# A fitted model's guesses for known or invented materials (not simulated directly)

| crystal | space group | system | functional | E_f [eV] |
|---|---|---|---|---|
| KCs₃Sb₂O₅ | Cm, monoclinic | neutral vacant potassium site, K-rich regime | ML-r2SCAN | 3.7 |
| bismuth arsenate | I4₁/amd, tetragonal | neutral vacant oxygen site, O-rich regime | ML-r2SCAN | 2.4 |